ML estimates (not calculations)

Zr₀.₄₅Nb₀.₄₃Hf₀.₁₂O₂.₂₁ glass | ML-r2SCAN+rVV10 (remark: a learned potential made the glass) | mass density ρm: 5.51 g/cm³
amorphous silicon boron yttrium zirconium oxide (B/(Si+B+Y+Zr) = 0.18, Y/(Si+B+Y+Zr) = 0.18, Zr/(Si+B+Y+Zr) = 0.06) | ML-r2SCAN+rVV10 (remark: a learned potential made the glass) | mass density ρm: 2.97 g/cm³
Hf₀.₈₆Sr₀.₀₇Y₀.₀₇Ox glass | ML-r2SCAN+rVV10 (remark: a learned potential made the glass) | mass density ρm: 8.83 g/cm³
Te₀.₆₆Ag₀.₁₉Ge₀.₁₅ glass | ML-r2SCAN+rVV10 (remark: a learned potential made the glass) | mass density ρm: 6.29 g/cm³
amorphous Si64Zr18La9P9 oxide | ML-r2SCAN+rVV10 (remark: a learned potential made the glass) | mass density ρm: 3.15 g/cm³
Y₀.₄₇Si₀.₂₈B₀.₂₅O₁.₆₄ glass | ML-r2SCAN+rVV10 (remark: a learned potential made the glass) | mass density ρm: 3.87 g/cm³
amorphous Si61Sr25Y14 oxide | ML-r2SCAN+rVV10 (remark: a learned potential made the glass) | mass density ρm: 3.39 g/cm³
non-crystalline Ni₀.₃₆Fe₀.₃₂B₀.₂Ga₀.₁₂ | ML-r2SCAN meta-GGA (remark: a learned potential made the glass) | mass density ρm: 7.87 g/cm³
B₀.₃₄La₀.₃₂Si₀.₁₉W₀.₁₅O₁.₈₂ glass | ML-r2SCAN+rVV10 (remark: a learned potential made the glass) | mass density ρm: 4.66 g/cm³
amorphous Hf80Si16Ni4 oxide | ML-r2SCAN+rVV10 (remark: a learned potential made the glass) | mass density ρm: 8.24 g/cm³
Si₀.₃₈B₀.₃₂Ge₀.₃O₁.₈₄ glass | ML-r2SCAN+rVV10 (remark: a learned potential made the glass) | mass density ρm: 2.59 g/cm³
La₀.₇₄Nb₀.₂₆O₁.₇₆ glass | ML-r2SCAN+rVV10 (remark: a learned potential made the glass) | mass density ρm: 5.92 g/cm³
non-crystalline Fe₀.₆Hf₀.₂₆B₀.₁₄ | ML-r2SCAN meta-GGA (remark: a learned potential made the glass) | mass density ρm: 10.19 g/cm³
amorphous Bi60Te26Al8Co6 oxide | ML-r2SCAN+rVV10 (remark: a learned potential made the glass) | mass density ρm: 7.33 g/cm³
Al₀.₆₃Si₀.₂Nb₀.₁₇O₁.₇₇ glass | ML-r2SCAN+rVV10 (remark: a learned potential made the glass) | mass density ρm: 3.33 g/cm³
non-crystalline Zn₀.₃₈Ti₀.₃₃B₀.₁₈Al₀.₁₁ | ML-r2SCAN meta-GGA (remark: a learned potential made the glass) | mass density ρm: 5.39 g/cm³
HfSiOx glass (Hf:Si = 96:4) | ML-r2SCAN+rVV10 (remark: a learned potential made the glass) | mass density ρm: 9.25 g/cm³
W₀.₇₆Ti₀.₁₈Li₀.₀₆Ox glass | ML-r2SCAN+rVV10 (remark: a learned potential made the glass) | mass density ρm: 5.15 g/cm³
Nb₀.₈₆Hf₀.₀₉Al₀.₀₅Ox glass | ML-r2SCAN+rVV10 (remark: a learned potential made the glass) | mass density ρm: 4.48 g/cm³
amorphous Ni72Ta25Si3 oxynitride with 43% N | ML-r2SCAN+rVV10 (remark: a learned potential made the glass) | mass density ρm: 7.13 g/cm³
Ga₀.₆₅Ta₀.₁₅P₀.₁₄Zr₀.₀₆O₁.₈₂ glass | ML-r2SCAN+rVV10 (remark: a learned potential made the glass) | mass density ρm: 5.15 g/cm³
amorphous Ni47B40P13 | ML-r2SCAN meta-GGA (remark: a learned potential made the glass) | mass density ρm: 6.35 g/cm³
S₀.₃₃Ge₀.₃Te₀.₃Se₀.₀₇ glass | ML-r2SCAN+rVV10 (remark: a learned potential made the glass) | mass density ρm: 4.12 g/cm³
Y₀.₅Zr₀.₂₉Si₀.₂₁O₁.₇₅ glass | ML-r2SCAN+rVV10 (remark: a learned potential made the glass) | mass density ρm: 4.77 g/cm³